Mg₂Ca₂Sb₂O [I4/mmm, tetragonal] / ML-r²SCAN+rVV10 shifted to the HSE06 gap / optical anisotropy Δn in the long-wavelength limit 0.081
Fr₅PuO₆ [C2/m, monoclinic] / ML-r²SCAN+rVV10 shifted to the HSE06 gap / optical anisotropy Δn in the long-wavelength limit 0.0184
RbNaTcF6 [P-31c] / ML-r²SCAN shifted to the HSE06 gap / optical anisotropy Δn in the long-wavelength limit 0.0055
KAuF₆ [R3̄m, rhombohedral] / ML-r²SCAN shifted to the HSE06 gap / optical anisotropy Δn in the long-wavelength limit 0.0261